- RbIn$_6$AgGeS$_{12}$ (#224): ML-r2SCAN meta-GGA c$_V$(298 K) 0.362 J/g·K
- Li2BeSnSe4 (I-4): ML-r2SCAN meta-GGA piezoelectric coefficient d$_{33}$ maximized over crystal orientation 2.7 pC/N
- Mg$_2$SnSiP$_4$ (#82), V$_\text{P}$, at the allowed chemical potentials that minimize its formation energy: ML-r2SCAN with HSE06 band edges (remark: further charges may be stable) defect formation energy of the -1 charge state for E$_F$ at the valence band edge 3.79 eV
- LuPd$_2$C$_2$ (#127): ML-r2SCAN meta-GGA C$_{abs}$/V of a small sphere in water (400–700 nm) 20.2 μm²/μm³